# A fitted model's guesses for materials that may not exist

ML-HSE06 run on C₁₂H₁₂AgSb₃O₅ (space group P1̄) finished: estimated band gap = 3.53 eV